Estimates, from a fitted model

# ML-estimated band gap [eV]; ML-estimated thermal conductivity [W/(m K)]; ML-estimated indentation hardness [GPa]; ML-estimated compression modulus [gigapascals]
Bi₂WO₅.₃₆Se₀.₆₄ = 2.0 1.24 3.3 61
EuSmCuS₂.₁Se₀.₉ = 1.7 1.24 2.2 57
Na₀.₉K₀.₁Cl = 8.3 3.70 0.20 24.5
Ba₃MnHfO₆ = 2.9 1.59 6.0 110
Co₂Os₂O₇ = 0.41 8.4 11 211
Hg₄CdIn₀.₀₄Ga₁.₉₆Te₈ = 0.77 0.66 1.0 34.8
Rb₂Ge(OTe₃)₂ = 1.3 0.60 1.3 18.0
BiI₀.₀₇F₀.₉₃ = 0.9 12.7 1.3 43.5
Tl₀.₈₅K₀.₁₅GaS₂ = 2.6 0.79 1.3 29.4
Ba₄Ga₅NbSe₁₂ = 1.7 0.73 2.4 33.9
GdLuO₃ = 5.8 2.45 7.8 155
Si0.95Ge0.05O2 = 8.2 4.72 11 43.5
AgAl₀.₉₈Ga₀.₀₂Te₂ = 2.2 1.15 1.9 44.4
Ca₂NI = 2.9 2.74 3.6 58
Cu₀.₁₅Rb₀.₈₅NdSe₂ = 2.0 0.86 2.0 35.1
SrC₀.₉₇N₀.₀₃O₃ = 5.9 1.30 2.6 60
AgAuS4 = 1.3 1.59 1.8 36.3
Sm₃IrO₇ = 0.66 2.72 9 154
Tc2SBr2 = 1.4 2.20 2.0 23.1
Ba₄LaSi₃SbTe₁₃ (P2₁/c) = 1.1 0.437 1.6 26.6
InSb₀.₉₈₈₇O₀.₀₁₁₃ = 0.18 8.8 2.6 47.4
Ca₃AsSe₄Br = 2.2 0.90 1.8 35.2
Sr0.1Ba0.9Br2 = 6.4 0.74 0.43 26.2
Cs₂CaCl₄ = 7.8 0.96 0.42 19.3